Estimated by a model fitted to DFT

Q: What does surrogate HSE06 give for Mg on Al's site next to interstitial vanadium (V, which isn't a vacancy) in α-Al2O3 (space group R-3c)?
A: The binding energy (positive if they attract) (Mg_Al(-1) + vanadium_i(0) → Mg_Al–vanadium_i(-1)) is 0.26 eV.

Q: What does surrogate HSE06 give for a complex of tantalum substituting for zirconium and an oxygen self-interstitial (Ta_Zr–Oᵢ) in HfZrO₄ (space group #7) (compositionally ordered alloy)?
A: The binding energy (positive if they attract) (Ta_Zr(-1) + O_i(-2) → Ta_Zr–O_i(-3)) is 0.21 eV.

Q: What does surrogate HSE06 give for a complex of interstitial chromium and interstitial sodium (Crᵢ–Naᵢ) in diamond cubic Si (space group #227)?
A: The binding energy (positive if they attract) (Fermi level at the valence band's top) is -0.18 eV.

Q: What does surrogate HSE06 give for a complex of cadmium substituting for tungsten and germanium substituting for tungsten (Cd_W–Ge_W) in 2H-WSe₂?
A: The binding energy (positive if they attract) (between neutral defects) is 0.31 eV.

Q: What does ML-predicted HSE06 give for a complex of oxygen substituting for arsenic and interstitial nitrogen (O_As–Nᵢ) in zinc blende GaAs?
A: The binding energy (positive if they attract) (Fermi level at mid-gap) is 1.71 eV.

Task: estimate the ML-estimated HSE06 result for a complex of zinc substituting for silicon and a silicon vacancy (Zn_Si–V_Si) in zinc blende SiGe (space group #216) (compositionally ordered alloy).
Answer: binding energy (positive if they attract) (Zn_Si(0) + v_Si(+1) → Zn_Si–v_Si(+1)) 0.71 eV

Task: estimate the surrogate HSE06 result for B on C's site next to Sr on C's site in C (space group Fd-3m).
Answer: binding energy (positive if they attract) (B_C(-1) + Sr_C(0) → B_C–Sr_C(-1)) 1.34 eV

Q: What does surrogate HSE06 give for a complex of iodine substituting for oxygen and interstitial copper (I_O–Cuᵢ) in tetragonal SnO?
A: The binding energy (positive if they attract) (between neutral defects) is -0.12 eV.

Task: estimate the surrogate HSE06 result for a complex of arsenic substituting for hafnium and interstitial fluorine (As_Hf–Fᵢ) in monoclinic HfO₂.
Answer: binding energy (positive if they attract) (As_Hf(+1) + F_i(0) → As_Hf–F_i(+1)) 0.3 eV

Q: What does surrogate HSE06 give for a complex of rhenium substituting for cerium and interstitial vanadium in ceria (CeO₂) (space group #225)?
A: The binding energy (positive if they attract) (Re_Ce(+1) + vanadium_i(+2) → Re_Ce–vanadium_i(+3)) is 0.74 eV.

Q: What does ML-HSE06 give for a complex of hafnium substituting for aluminum and lutetium substituting for aluminum (Hf_Al–Lu_Al) in w-AlN?
A: The binding energy (positive if they attract) (Hf_Al(0) + Lu_Al(0) → Hf_Al–Lu_Al(0)) is 0.43 eV.

Q: What does estimated HSE06 give for a complex of interstitial potassium and interstitial nickel (Kᵢ–Niᵢ) in cubic CdTe?
A: The binding energy (positive if they attract) (K_i(+1) + Ni_i(+2) → K_i–Ni_i(+3)) is -0.53 eV.